Machine-learning estimates, not calculations

Task: estimate the estimated r2SCAN+rVV10 result for a film of tribarium silicate (001) on rubidium hexachlorotellurate (100).
Answer: interfacial work of separation 0.42 J m-2